Neural-network predictions for materials that may not exist (not simulated directly)

SbON (Pnma); ML-r²SCAN shifted to the HSE06 gap; theoretical maximum power conversion efficiency of a 0.5 μm thick solar cell from direct absorption 6 %
monoclinic NbSrTeO6 (C2, no. 5); ML-r²SCAN+U shifted to the HSE06 gap; theoretical maximum power conversion efficiency of a 0.5 μm thick solar cell from direct absorption 12 %
rhombohedral BiCdCsICl8 (R3, no. 146); ML-r²SCAN+rVV10 shifted to the HSE06 gap; theoretical maximum power conversion efficiency of a 0.5 μm thick solar cell from direct absorption 12 %
Sr9Eu2SnB2C3O23 (Pbcn); ML-r²SCAN shifted to the HSE06 gap; theoretical maximum power conversion efficiency of a 0.5 μm thick solar cell from direct absorption 4 %
Cs2TiBr4F2 (C2/m); ML-r²SCAN+rVV10 shifted to the HSE06 gap; theoretical maximum power conversion efficiency of a 0.5 μm thick solar cell from direct absorption 4 %
rhombohedral HfSe6Br6 (R3m, no. 160); ML-r²SCAN+rVV10 shifted to the HSE06 gap; theoretical maximum power conversion efficiency of a 0.5 μm thick solar cell from direct absorption 13 %
orthorhombic Al2BiNdO6 (Imm2, no. 44); ML-r²SCAN shifted to the HSE06 gap with spin–orbit coupling; theoretical maximum power conversion efficiency of a 0.5 μm thick solar cell from direct absorption 0 %
rhombohedral Mo2CaRb2O8 (R-3m, no. 166); ML-r²SCAN shifted to the HSE06 gap; theoretical maximum power conversion efficiency of a 0.5 μm thick solar cell from direct absorption 0 %
SrRhSeO6 (P21); ML-r²SCAN shifted to the HSE06 gap; theoretical maximum power conversion efficiency of a 0.5 μm thick solar cell from direct absorption 22 %
cubic Bi2CoZnCa2KCs (F-43m, no. 216); ML-r²SCAN shifted to the HSE06 gap with spin–orbit coupling; theoretical maximum power conversion efficiency of a 0.5 μm thick solar cell from direct absorption 21 %
tetragonal BiZn2Ho3S8 (I-4m2, no. 119); ML-r²SCAN shifted to the HSE06 gap; theoretical maximum power conversion efficiency of a 0.5 μm thick solar cell from direct absorption 6 %
triclinic Ti3Mn5Ca5Mg3O24 (P1, no. 1); ML-r²SCAN+U shifted to the HSE06 gap; theoretical maximum power conversion efficiency of a 0.5 μm thick solar cell from direct absorption 6 %
monoclinic CrGaMn2S4 (P2_1/m, no. 11); ML-r²SCAN shifted to the HSE06 gap; theoretical maximum power conversion efficiency of a 0.5 μm thick solar cell from direct absorption 18 %
Ni2Ge4BiAsO13 (P21/c); ML-r²SCAN+U shifted to the HSE06 gap; theoretical maximum power conversion efficiency of a 0.5 μm thick solar cell from direct absorption 0 %
triclinic MoNBr3 (P-1, no. 2); ML-r²SCAN+rVV10 shifted to the HSE06 gap; theoretical maximum power conversion efficiency of a 0.5 μm thick solar cell from direct absorption 20 %
triclinic BeYNaK2Si2O8 (P-1, no. 2); ML-r²SCAN shifted to the HSE06 gap; theoretical maximum power conversion efficiency of a 0.5 μm thick solar cell from direct absorption 0 %
orthorhombic RhPd3GaK3O9 (Pca2_1, no. 29); ML-r²SCAN shifted to the HSE06 gap; theoretical maximum power conversion efficiency of a 0.5 μm thick solar cell from direct absorption 27 %
triclinic Li2CaSbW2F15 (P-1, no. 2); ML-r²SCAN shifted to the HSE06 gap; theoretical maximum power conversion efficiency of a 0.5 μm thick solar cell from direct absorption 2 %
MgCuSn2F8 (P21); ML-r²SCAN+U shifted to the HSE06 gap; theoretical maximum power conversion efficiency of a 0.5 μm thick solar cell from direct absorption 3 %
monoclinic K2SeZr2O6 (P2_1/c, no. 14); ML-r²SCAN shifted to the HSE06 gap; theoretical maximum power conversion efficiency of a 0.5 μm thick solar cell from direct absorption 0 %
monoclinic RbLi2MnP2O8 (C2/m, no. 12); ML-r²SCAN+U shifted to the HSE06 gap; theoretical maximum power conversion efficiency of a 0.5 μm thick solar cell from direct absorption 1 %
orthorhombic InCs2Br5 (Pnma, no. 62); ML-r²SCAN shifted to the HSE06 gap with spin–orbit coupling; theoretical maximum power conversion efficiency of a 0.5 μm thick solar cell from direct absorption 1 %
triclinic TlBe3K2Br6Cl3 (P-1, no. 2); ML-r²SCAN+rVV10 shifted to the HSE06 gap; theoretical maximum power conversion efficiency of a 0.5 μm thick solar cell from direct absorption 0 %
tetragonal WZn2O4 (P4_122, no. 91); ML-r²SCAN+U shifted to the HSE06 gap; theoretical maximum power conversion efficiency of a 0.5 μm thick solar cell from direct absorption 20 %